a-Y35.8Hf3.5O60.7
functional: ML-r²SCAN
remark: a learned potential made the glass
static dielectric constant: 18.6

a-SiBN:H (18 at.% Si, 32 at.% B, 20 at.% N and 30 at.% H, 1.893 g/cm3)
functional: ML-r²SCAN
remark: a learned potential made the glass
static dielectric constant: 7.6

amorphous gallium-germanium-selenium (31 at.% Ga, 27 at.% Ge and 42 at.% Se)
functional: ML-r²SCAN
remark: a learned potential made the glass
static dielectric constant: 15.7

amorphous Nb79Te21 oxide
functional: ML-r²SCAN
remark: a learned potential made the glass
static dielectric constant: 25.3

a-Ge31.3Zn3.1O65.6
functional: ML-r²SCAN
remark: a learned potential made the glass
static dielectric constant: 6.29

a-Y45.3O28.5N26.3
functional: ML-r²SCAN
remark: a learned potential made the glass
static dielectric constant: 20.8

a-Hf24W6La1.6O68.4
functional: ML-r²SCAN
remark: a learned potential made the glass
static dielectric constant: 17.2

amorphous Ta54Ge46 oxide
functional: ML-r²SCAN
remark: a learned potential made the glass
static dielectric constant: 11.8

a-Te22.3Zr11O66.7
functional: ML-r²SCAN
remark: a learned potential made the glass
static dielectric constant: 18.7

a-Lu21.8Ba21.8Zr4.9O25.7N25.7
functional: ML-r²SCAN
remark: a learned potential made the glass
static dielectric constant: 18.0

amorphous Ta36Sc34Ga30 oxynitride with 10% N
functional: ML-r²SCAN
remark: a learned potential made the glass
static dielectric constant: 18.1

amorphous Se43Ta30Hf27 oxide
functional: ML-r²SCAN
remark: a learned potential made the glass
static dielectric constant: 13.4

a-In₀.₆W₀.₁₈Zn₀.₁₇Ga₀.₀₅O₁.₆₉
functional: ML-r²SCAN
remark: a learned potential made the glass
static dielectric constant: 16.4

a-Hf18.4Nb12.8O68.8
functional: ML-r²SCAN
remark: a learned potential made the glass
static dielectric constant: 20.2

a-Ti16.4B14.3Te5O64.3
functional: ML-r²SCAN
remark: a learned potential made the glass
static dielectric constant: 14.3

a-Al26.9Si7.4Zr4.7O53.6N7.3
functional: ML-r²SCAN
remark: a learned potential made the glass
static dielectric constant: 9.5

amorphous Hf61Mg26Al13 oxynitride with 47% N
functional: ML-r²SCAN
remark: a learned potential made the glass
static dielectric constant: 19.4

amorphous Hf53Si34Sb13 oxide
functional: ML-r²SCAN
remark: a learned potential made the glass
static dielectric constant: 11.4

a-Hf19.7Mg11.2Pb9.2O59.8
functional: ML-r²SCAN
remark: a learned potential made the glass
static dielectric constant: 18.8

a-Zr23Bi9.9La2.5O64.6
functional: ML-r²SCAN
remark: a learned potential made the glass
static dielectric constant: 25.3

amorphous Zr54Hf33Al13 oxide
functional: ML-r²SCAN
remark: a learned potential made the glass
static dielectric constant: 20.5

amorphous Hf56Nb19Y15La10 oxide
functional: ML-r²SCAN
remark: a learned potential made the glass
static dielectric constant: 20.8

a-Bi18.6Ga14.4Si5.8O61.2
functional: ML-r²SCAN
remark: a learned potential made the glass
static dielectric constant: 17.0

a-Te26.9P5.5O67.6
functional: ML-r²SCAN
remark: a learned potential made the glass
static dielectric constant: 21.1

amorphous Si56Y25Ca19 oxynitride with 34% N
functional: ML-r²SCAN
remark: a learned potential made the glass
static dielectric constant: 11.4

amorphous germanium-tellurium-selenium (29 at.% Ge, 38 at.% Te and 33 at.% Se)
functional: ML-r²SCAN
remark: a learned potential made the glass
static dielectric constant: 16.2

amorphous Ba59Ge41 oxide
functional: ML-r²SCAN
remark: a learned potential made the glass
static dielectric constant: 13.0

a-Y21.9Sr14.6Al6.4O57.1
functional: ML-r²SCAN
remark: a learned potential made the glass
static dielectric constant: 15.1

amorphous silver-aluminum-tellurium (30 at.% Ag, 15 at.% Al and 55 at.% Te)
functional: ML-r²SCAN
remark: a learned potential made the glass
static dielectric constant: 22.5

a-Ge17.2Sc17.2Si5.6O37.9N22.2
functional: ML-r²SCAN
remark: a learned potential made the glass
static dielectric constant: 14.2

amorphous Ge43Si16Te21S20
functional: ML-r²SCAN
remark: a learned potential made the glass
static dielectric constant: 17.4

amorphous titanium oxynitride (TiO₀.₈₉₈N₀.₇₃₅)
functional: ML-r²SCAN
remark: a learned potential made the glass
static dielectric constant: 36.6